Calculated results with some random noise added

crystal & symmetry & case & functional & remark & result \\
\hline
SnO2 & P42/mnm & yttrium hopping via vacancies, rutile, on Sn's site, paired with a vacancy of Sn, charge -5 & approximate r2SCAN & r2SCAN's barrier changed by -0.40 eV from the smaller supercell to the larger, so it may not be converged in the cell's size; The guest and the vacancy have formal charges of one sign, so they may repel, and be kept together only by the definition & activation energy for migration (in all three dimensions) 2.66 eV \\
wurtzite GaN & P63mc & P at a N site beside Li in place of one Ga atom & approximate HSE06 & Li_Ga–P_N(+4) can rearrange into a lower defect; Li_Ga–P_N(+4) has rearranged away from the named sites; Li_Ga–P_N can rearrange into a lower defect & complex binding energy, Li_Ga(+1) + P_N(+1) + 2 h⁺ → Li_Ga–P_N(+4) 4.39 eV \\
crystalline InGaZnO4, with Ga and Zn ordered in rows & - & Al replacing a Zn atom beside Al substituting for Ga & approximate HSE06 & - & binding energy (positive if they attract) (Fermi level at the conduction band's bottom) -0.26 eV \\
diamond cubic Si & - & complex of substitutional S on the Si sublattice and a Ni_i interstitial & approximate HSE06 & - & E_B (neutral) 0.58 eV \\